Rough figures, taken from calculations and perturbed at random

With approximate HSE06, we obtain for indium-site molybdenum adjacent to the hydrogen interstitial in bixbyite indium oxide a binding energy (positive if they attract) (Fermi level at the host's own trapped hole's level) of -0.14 eV.
With approximate HSE06, we obtain for S on N's site next to a vacancy of Al in wurtzite AlN [P63mc] (remark: S_N–v_Al can rearrange into a lower defect; v_Al can rearrange into a lower defect) a binding energy (positive if they attract) (between neutral defects) of 6.08 eV.
With approximate HSE06, we obtain for tin-site gallium adjacent to the oxygen vacancy in cassiterite (tin dioxide) a binding energy (positive if they attract) (between neutral defects) of 2.34 eV.
With approximate HSE06, we obtain for hafnium-site lanthanum adjacent to hafnium-site lanthanum in hafnium oxide [Pca2₁] (remark: the host may rearrange around La_Hf–La_Hf(+2); the host may rearrange around La_Hf(+1)) a binding energy (positive if they attract) (La_Hf(+1) + La_Hf(+1) → La_Hf–La_Hf(+2)) of 0.7 eV.
Calculations on zinc-site lithium adjacent to zinc-site lithium in IGZO [P2/m] (ordered alloy phase) with approximate HSE06 (remark: the host may rearrange around Li_Zn–Li_Zn(0)) yield a binding energy (positive if they attract) (between neutral defects) of 0.42 eV.
With approximate HSE06, we obtain for silicon-site boron adjacent to silicon-site carbon in β-silicon nitride a binding energy (positive if they attract) (B_Si(-1) + C_Si(0) → B_Si–C_Si(-1)) of -0.06 eV.
With approximate HSE06, we obtain for substitutional nitrogen adjacent to the fluorine interstitial in diamond cubic silicon a binding energy (positive if they attract) (N_Si(-1) + F_i(+1) → N_Si–F_i(0)) of 2.02 eV.
With approximate HSE06, we obtain for gallium-site calcium adjacent to gallium-site zinc in β-gallium oxide [C2/m] a binding energy (positive if they attract) (Fermi level at the conduction band's bottom) of -0.64 eV.
Calculations on zirconium-site calcium adjacent to zirconium-site strontium in monoclinic zirconia with approximate HSE06 (remark: the host may rearrange around Ca_Zr–Sr_Zr(-2); the host may rearrange around Sr_Zr(0)) yield a binding energy (positive if they attract) (Ca_Zr(-2) + Sr_Zr(0) → Ca_Zr–Sr_Zr(-2)) of 0.73 eV.
Calculations on gallium-site boron adjacent to the gallium vacancy in zinc-blende gallium arsenide [F-43m] with approximate HSE06 (remark: B_Ga–v_Ga can rearrange into a lower defect; v_Ga can rearrange into a lower defect) yield a binding energy (positive if they attract) (between neutral defects) of 0.26 eV.
Calculations on gallium-site magnesium adjacent to the hydrogen interstitial in wurtzite gallium nitride [P6₃mc] with approximate HSE06 yield a binding energy (positive if they attract) (Mg_Ga(-1) + H_i(+1) → Mg_Ga–H_i(0)) of 1.03 eV.
Calculations on substitutional aluminum adjacent to the hydrogen interstitial in germanium-I with approximate HSE06 yield a binding energy (positive if they attract) (between neutral defects) of 1.39 eV.